Task: estimate the ML-r2SCAN result for Ta9Ti3SiRh5 (space group I4/mmm).
Answer: K/G 2.6

Q: What does ML-r2SCAN give for Au5 Ca6 Pt1 (space group Cmmm, orthorhombic)?
A: The K/G is 2.6.

Task: estimate the ML-r2SCAN+rVV10 result for TiV3Se8 (space group R-3m).
Answer: K/G 2.0

Task: estimate the ML-r2SCAN+U result for Li7 Mn16 O32 (space group P1, triclinic).
Answer: K/G 1.9